Os(0001) bonded to wurtzite-type AlN(10−10) / ML-r2SCAN+rVV10 (remark: this method failed a lab check) / work of separation 2.70 J/m²
RuAl(110) on Ta-ended Ta2N(0001) (ε-Fe2N structure) / ML-r2SCAN+rVV10 (remark: this method failed a lab check) / work of separation 5.53 J/m²
Na(110) bonded to N-ended ε-Fe2N-type Ta2N(0001) / ML-r2SCAN+rVV10 (remark: this method failed a lab check) / work of separation 1.37 J/m²
Sc(0001) bonded to Si3N4(0001) (α-silicon nitride type) / ML-r2SCAN+rVV10 (remark: this method failed a lab check) / work of separation 3.65 J/m²
Y(0001) bonded to rock salt-type NaCl(001) / ML-r2SCAN+rVV10 (remark: this method failed a lab check) / work of separation 0.44 J/m²
V(110) on NbC(001) (rock salt structure) / ML-r2SCAN+rVV10 (remark: this method failed a lab check) / work of separation 4.06 J/m²
Na(110) bonded to zircon-type YPO4(100) / ML-r2SCAN+rVV10 (remark: this method failed a lab check) / work of separation 0.54 J/m²
Rh(001) bonded to bixbyite-type Sc2O3(110) / ML-r2SCAN+rVV10 (remark: this method failed a lab check) / work of separation 1.67 J/m²